Estimates for ideal, clean interfaces

Formula	Theory	Remark	Work of interfacial separation [J/m2]
monoclinic Hf₂Te (100) grown on tetragonal BaMoO₄ (101)	ML-r2SCAN+rVV10	this method failed a lab check: work of separation	1.07
orthorhombic GeAsSe (001) grown on NaCl-type HoN (100)	ML-r2SCAN+rVV10	-	0.44
tetragonal Sn (101) grown on tetragonal CdZnTe₂ (100) [zincblende (110)]	ML-r2SCAN+rVV10	this method failed a lab check: work of separation	0.55
bcc Mo (110) grown on fcc Au (110)	ML-r2SCAN+rVV10	-	3.36
tetragonal PrOCl (001) grown on rock-salt LiF (100)	ML-r2SCAN+rVV10	-	0.26
cubic LaZn (110) grown on olivine-type Ca₂GeO₄ (010)	ML-r2SCAN+rVV10	this method failed a lab check: work of separation	1.31
orthorhombic Si₂N₂O (100) grown on monoclinic Ga₄GeO₈ (001)	ML-r2SCAN+rVV10	-	2.14
monoclinic TaS₃ (102̄) grown on β-Mn-type Mo₃Al₂C (100)	ML-r2SCAN+rVV10	-	1.65